Machine-learning estimates for real and hypothetical materials (not first-principles results):

ML-r2SCAN+rVV10 run on tetragonal calcium hydride iodide (space group P4/nmm) (remark: without LO-TO splitting) finished: highest-frequency Γ mode without LO–TO splitting = 983 cm-1
ML-DFT-r2SCAN run on monoclinic K3CeBi2S6 (potassium cerium bismuth sulfide) (space group C2/m) (remark: without LO-TO splitting) finished: highest-frequency Γ mode without LO–TO splitting = 265 cm-1
ML-r2SCAN+U run on orthorhombic LiCuPO4 (space group Pnma) (remark: without LO-TO splitting) finished: highest-frequency Γ mode without LO–TO splitting = 1127 cm-1
ML-r2SCAN+rVV10 run on orthorhombic SrScCuTe3 (strontium scandium copper telluride) (space group Cmcm) (remark: without LO-TO splitting) finished: highest-frequency Γ mode without LO–TO splitting = 215 cm-1